Rough figures, taken from calculations and perturbed at random

{"formula": "ZnSe", "sg": "F-43m", "case": "Ni migration by the interstitial mechanism, zinc-blende, charge +1, unpaired electrons: 1", "xc": "approximate r2SCAN", "remark": "The search reached its limit of time before it had tried every likely hop, so a lower path is likelier than usual", "migration barrier (in all three dimensions) [eV]": 0.55}
{"formula": "zincblende gallium monophosphide", "sg": "F-43m", "case": "vanadium diffusing interstitially, doubly positive, unpaired electrons: 3", "xc": "approximate hybrid DFT (HSE06)", "3D migration barrier [eV]": 2.07}
{"formula": "fluorite CaF2", "case": "La on interstitial sites [+3]", "xc": "approximate HSE06", "migration barrier (in all three dimensions) [eV]": 3.06}
{"formula": "TiN", "case": "vacancy-mediated Cu_Ti (V_Ti partner), rock-salt", "xc": "approximate r2SCAN", "migration barrier (in all three dimensions) [eV]": 2.74}
{"formula": "hafnon, HfSiO4", "case": "interstitially diffusing B with charge +3", "xc": "approximate r2SCAN", "migration energy (along [0 0 1]) [eV]": 0.84}
{"formula": "WSe2", "sg": "P63/mmc", "case": "0 state of diffusing N interstitials, bulk 2H, unpaired electrons: 1", "xc": "approximate HSE06", "diffusion barrier (within the (0 0 1) plane) [eV]": 2.15}
{"formula": "HfZrO4", "case": "Al(i), q = +3, ordered ferroelectric", "xc": "approximate HSE06", "migration enthalpy (along [1 0 0]) [eV]": 2.25}
{"formula": "Y3Al5O12", "case": "interstitial Ru in the +1 charge state, garnet, unpaired electrons: 1", "xc": "approximate HSE06", "diffusion barrier (along [1 1 1]) [eV]": 1.01}
{"formula": "SnO", "sg": "P4/nmm", "case": "interstitial K atom in charge state +1, tetragonal", "xc": "approximate r2SCAN", "energy barrier for diffusion (excluding formation) (within the (0 0 1) plane) [eV]": 1.11}
{"formula": "bulk hexagonal BN", "case": "As_N–V_N complex [+1]", "xc": "approximate HSE06", "migration enthalpy (within the (0 0 1) plane) [eV]": 5.31}
{"formula": "Cu2O", "case": "interstitial Au with charge -1, cuprite", "xc": "approximate r2SCAN", "remark": "The lowest form's or the saddle's largest moves, in the smaller cell and then in HSE06, add up to over 0.8 Å, so HSE06's value is less sure", "hopping barrier for long-range diffusion (in all three dimensions) [eV]": 0.81}
{"formula": "SiC", "case": "mobile interstitial Cl in the +1 charge state, 3C", "xc": "approximate r2SCAN", "migration enthalpy (in all three dimensions) [eV]": 1.91}
{"formula": "Si2N2O", "sg": "Cmc21", "case": "Mn_i^0, orthorhombic, unpaired electrons: 3", "xc": "approximate r2SCAN", "remark": "In HSE06 the form with 5 unpaired electrons is 0.12 eV lower, and its own barrier is 0.47 eV", "migration barrier (along [0 0 1]) [eV]": 0.33}
{"formula": "In2O3", "case": "mobile interstitial Be, q = +2, bixbyite", "xc": "approximate HSE06", "migration barrier (in all three dimensions) [eV]": 1.92}
{"formula": "SiGe, ordered as zinc blende (the real alloy is random)", "case": "mobile interstitial Ar carrying total charge 0", "xc": "approximate r2SCAN", "kinetic barrier to long-range diffusion (in all three dimensions) [eV]": 0.82}
{"formula": "diamond", "case": "Mn in interstitial configuration with charge +1", "xc": "approximate r2SCAN", "kinetic barrier to long-range diffusion (in all three dimensions) [eV]": 1.85}